Values estimated by a neural network for real and hypothetical materials

* interface of InAs with Si1−xGex (x = 0.90625), strained to InP (001): ML-HSE06+SOC (remark: this method failed a lab check) hole barrier from the first layer into the second -0.4 eV
* Sr5Si3 on ZnTe(110): ML-r2SCAN interface energy -1.3 J/m²